# Approximate values from a learned model for possibly hypothetical materials

When the point defect V_Ni in Al3NiO6 (aluminum nickel oxide) (P-1) is calculated with ML-r²SCAN with HSE06 band edges (remark: further charges may be stable), the acceptor ionization energy (-1/0) is 1.2 eV.